monoclinic Ni2NbTe3 [P2_1/m]
functional: ML-r2SCAN+rVV10
E_f: -0.39 eV atom⁻¹

hexagonal GaNi3La2 [P-6m2]
functional: ML-DFT (r2SCAN)
E_f: -0.40 eV atom⁻¹

trigonal Zn2Cd2PTe2Br [P-3m1]
functional: ML-r2SCAN+rVV10
E_f: -0.47 eV atom⁻¹

orthorhombic Ti2CoSrO6 [Pmn2_1]
functional: ML-hybrid DFT (HSE06)
E_f: -2.87 eV atom⁻¹